* crystalline Hf3ZrN4 on amorphous ZrO2: ML-r²SCAN (remark: a learned potential made the glass) rigid work of separation 2.94 J/m2
* GaS(0001) on a Bi₂O₂Se(112) substrate: ML-r2SCAN+rVV10 (remark: this method failed a lab check) interfacial work of separation 0.30 J/m2
* interface between Ir(001) and TiC(110) (rock salt type): ML-r2SCAN+rVV10 (remark: this method failed a lab check) interfacial work of separation 5.66 J/m2
* triclinic SrSc₂(SeO₃)₄ (space group #2), chlorine-for-oxygen substitution (ClO): ML-HSE06 (remark: further charges may be stable) (+1/0) donor level above the valence band 2.82 eV